Machine-learning estimates, not calculations

Formula	Space group	Case	Functional	Energy released by the reaction Si_O(+6) + N_i(+2) → Si_O–N_i(+8) [eV]
monoclinic HfO2	P21/c	Si on O's site next to interstitial N	surrogate HSE06	-1.59